ML-r2SCAN+U gives Na2NiHfO4(10-1) [P2/c, no. 13] a surface energy γ of 0.9 J m⁻².